Estimates from a network trained on simulations for real and hypothetical materials (not simulated directly)

formula & functional & work per unit area to rigidly separate the interface [J/m^2] \\
\hline
monolayer MoS$_2$ contacted by TaN(100) & ML-r2SCAN+rVV10 & 1.6 \\
monolayer MoS$_2$ contacted by Ni(100) & ML-r2SCAN+rVV10 & 1.8 \\
monolayer WSi$_2$N$_4$ contacted by NiSi$_2$(111) & ML-r2SCAN+rVV10 & 0.3 \\
monolayer Bi$_2$Se$_3$ contacted by NiSi$_2$(111) & ML-r2SCAN+rVV10 & 0.5 \\
monolayer MoTe$_2$ contacted by Au(100) & ML-r2SCAN+rVV10 & 0.9 \\
monolayer BiOI contacted by Rh(110) & ML-r2SCAN+rVV10 & 1.1 \\
monolayer PdS$_2$ contacted by Mg(0001) & ML-r2SCAN+rVV10 & 3.0 \\
monolayer SnS$_2$ contacted by Ru(11$\bar{2}$0) & ML-r2SCAN+rVV10 & 7.4 \\
monolayer α-In$_2$Se$_3$ (octahedral In down) contacted by Mg(10$\bar{1}$0) & ML-r2SCAN+rVV10 & 2.4 \\
monolayer phosphorene contacted by Bi(0001) & ML-r2SCAN+rVV10 & 0.4 \\
monolayer SnO contacted by Al(111) & ML-r2SCAN+rVV10 & 0.5 \\
monolayer GeS contacted by CoSi$_2$(111) & ML-r2SCAN+rVV10 & 1.2 \\
monolayer PdS2 on Tl(0001) & ML-r2SCAN+rVV10 & 0.5 \\
monolayer ZrSe$_2$ contacted by Y(10$\bar{1}$0) & ML-r2SCAN+rVV10 & 2.4 \\
monolayer BiOBr on RhTe2 & ML-r2SCAN+rVV10 & 0.2 \\
monolayer MoTe$_2$ contacted by Ti$_2$CCl$_2$ & ML-r2SCAN+rVV10 & 0.3 \\
monolayer WSSe (S side down) on HfTe2 & ML-r2SCAN+rVV10 & 0.3 \\
monolayer GeS contacted by Ag(100) & ML-r2SCAN+rVV10 & 0.8 \\
monolayer HfS2 on Os(0001) & ML-r2SCAN+rVV10 & 1.4 \\
monolayer phosphorene contacted by Os(0001) & ML-r2SCAN+rVV10 & 3.7 \\
monolayer HfSe$_2$ contacted by Sn(100) & ML-r2SCAN+rVV10 & 0.4 \\
monolayer SnSe on Ag(110) & ML-r2SCAN+rVV10 & 0.9 \\
monolayer arsenene on Ag(110) & ML-r2SCAN+rVV10 & 0.8 \\
monolayer MoSe$_2$ contacted by NiSi$_2$(111) & ML-r2SCAN+rVV10 & 0.4 \\
monolayer ZrS3 on Cu(100) & ML-r2SCAN+rVV10 & 2.1 \\
monolayer WSi2N4 on Mo(111) & ML-r2SCAN+rVV10 & 0.5 \\
monolayer WSe$_2$ contacted by TiN(110) & ML-r2SCAN+rVV10 & 1.0 \\
monolayer ZrS$_3$ contacted by AuAl$_2$(111) & ML-r2SCAN+rVV10 & 1.8 \\
monolayer Bi2Te3 on TiS2 & ML-r2SCAN+rVV10 & 0.3 \\
monolayer MoS$_2$ contacted by TiN(100) & ML-r2SCAN+rVV10 & 0.8 \\
monolayer GaS on Pt(111) & ML-r2SCAN+rVV10 & 0.8 \\